Formula; Space group; Case; Functional; Remark; Result
amorphous SiO2/HfO2 with a mixed-oxide dipole layer (75% Al, 25% P); -; -; ML-r2SCAN meta-GGA; "a learned potential made the glass; this method failed a lab check; the HfO2 is largely crystalline"; Vth shift 0.055 V
BeCd2S3; Cmc21, orthorhombic; -; ML-HSE06 hybrid DFT; -; high-frequency dielectric constant ε∞ 5.18
UPt6Cu; P4/mmm, tetragonal; -; ML-r2SCAN meta-GGA; -; shear modulus 63 GPa
β-Ga2O3/β-AlYO3 grown on β-Al0.25In0.25Ga1.5O3(001); -; -; an ML model of a dielectric-dependent hybrid + SOC; this method failed a lab check; ΔEv (β-Ga2O3 relative to β-AlYO3) 0.13 eV
GeS6O; Cc, monoclinic; -; ML-DD-r2SCANH with spin-orbit coupling; -; estimated electronic band gap 3.98 eV
amorphous silicon yttrium boron oxynitride (Y/(Si+Y+B) = 0.16, B/(Si+Y+B) = 0.07, N/(N+O) = 0.65); -; -; ML-r2SCAN+rVV10; a learned potential made the glass; ΔE_form -1.80 eV atom⁻¹
YIn5As6; Cm, monoclinic; Zr dopant on an Y site; ML-HSE06 hybrid DFT; further charges may be stable; transition level ε(0/+) measured from the VBM 0.72 eV
amorphous Co0.48B0.36Al0.16 alloy; -; -; ML-r2SCAN meta-GGA; a learned potential made the glass; ΔE_form -0.13 eV atom⁻¹